Q: What does ML-r²SCAN with HSE06 band edges give for a nitrogen dopant on a bismuth site (N_Bi) in BaBi₂B₄O₁₀ (P2₁/c, #14) (remark: further charges may be stable)?
A: The (1+/0) charge transition level above the VBM is 1.17 eV.

Q: What does ML-r²SCAN, quasi-harmonic to first order give for CsNbN₂ (Fd3̄m, #227)?
A: The r²SCAN orientation-averaged coefficient of linear thermal expansion at 300 K is 2.2 ×10⁻⁶ K⁻¹.

Q: What does ML-r²SCAN+rVV10 with HSE06 band edges give for a film of trigonal SrMg₂Sb₂(0001) on trigonal MgI₂(0001)?
A: The VBM of SrMg₂Sb₂ relative to MgI₂ is 3.24 eV.

Task: estimate the ML-hybrid DFT (HSE06) result for Fe on Mg's site in Mg5SeS4 (I4/mmm) (remark: further charges may be stable).
Answer: (1+/0) charge transition level above the VBM 0.87 eV

Task: estimate the ML-r²SCAN with HSE06 band edges result for a ZrNi₂Si₂/Ge(110) stack (remark: this method failed a lab check).
Answer: Schottky barrier Φ_n 0.54 eV

Task: estimate the ML-r²SCAN, quasi-harmonic to first order result for Pr2TaNbO8 (C2).
Answer: r²SCAN orientation-averaged coefficient of linear thermal expansion at 300 K 11.8 ×10⁻⁶ K⁻¹

Task: estimate the ML-r²SCAN+rVV10 result for amorphous Ge37As27P13Te23 (remark: a learned potential made the glass).
Answer: elastic modulus 37.2 GPa

Q: What does ML-hybrid DFT (HSE06) give for Cs₆WAs₄ (210) (P4̄3m, #215) (from the bulk band edges)?
A: The ionization potential is 2.20 eV.

Task: estimate the ML-hybrid DFT (HSE06) result for Zn₄Be₆Pb₃Si₇N₂₀ (Pm, #6).
Answer: predicted electronic band gap 2.49 eV

Q: What does ML-r²SCAN+rVV10 give for Co(0001) on Si2N2O(010) (sinoite structure) (remark: this method failed a lab check)?
A: The W_sep is 2.33 J m-2.

Q: What does ML-r²SCAN+rVV10 give for amorphous Si57B30P13 oxide (remark: a learned potential made the glass)?
A: The mass density is 2.15 g/cm3.

Task: estimate the ML-DFT (r2SCAN) result for Ti4C3N (C2/m).
Answer: predicted electronic band gap 0.00 eV

Q: What does ML-DFT (r2SCAN) give for RbBr (101̄0) (P6₃mc, #186)?
A: The ionization potential is 5.82 eV.

Task: estimate the ML-hybrid DFT (HSE06) result for TlSbS₂ (011) (P2₁/c, #14) (from the bulk band edges).
Answer: ionization potential 5.17 eV

Q: What does ML-r²SCAN+rVV10 give for Sr₃H₆NaNO₅ (P2₁/c, #14)?
A: The bulk elastic modulus is 51.8 GPa.

Task: estimate the ML model of a dielectric-dependent hybrid+SOC result for the interface of KNbO₃ with BiScO₃, pseudomorphic on PrScO₃(001) (remark: this method failed a lab check).
Answer: CBM of BiScO₃ relative to KNbO₃ 1.20 eV

Task: estimate the ML-DFT (r2SCAN) result for SnTiO₄ (001) (I4₁/a, #88) (from the bulk band edges).
Answer: ionization potential 7.95 eV

Q: What does ML-r²SCAN, quasi-harmonic to first order give for C₁₈H₁₆N₂S₂ (P2₁/c, #14)?
A: The r²SCAN orientation-averaged coefficient of linear thermal expansion at 300 K is 22.7 ×10⁻⁶ K⁻¹.

Task: estimate the ML-r²SCAN+rVV10 with HSE06 band edges result for F-43m BeTe(111)B on I4/mmm Tb2O2Te(101) (remark: 4f levels left out).
Answer: VBM of BeTe relative to Tb₂O₂Te 0.30 eV

Q: What does ML-r²SCAN with HSE06's shift give for amorphous Lu₀.₄₅Ba₀.₃₆Al₀.₁₉O₁.₃₂ (remark: a learned potential made the glass; this method failed a lab check)?
A: The predicted Tauc gap is 4.70 eV.

Q: What does ML-r²SCAN0 give for Cs₃BaYF₈ (Ima2, #46)?
A: The electronic dielectric constant is 2.04.

Task: estimate the ML-r²SCAN+rVV10 result for RbAgZrTe3 (Cmcm).
Answer: predicted electronic band gap 0.05 eV

Task: estimate the ML-DFT (r2SCAN) result for amorphous SiO₂/HfO₂ with a mixed-oxide dipole layer (75% Na, 25% Pr) (remark: a learned potential made the glass; this method failed a lab check; the HfO2 is largely crystalline).
Answer: V_th shift -1.386 V

Task: estimate the ML-hybrid DFT (HSE06) result for Li₃GaTiO₅ (Pna2₁, #33).
Answer: static relative permittivity 9.3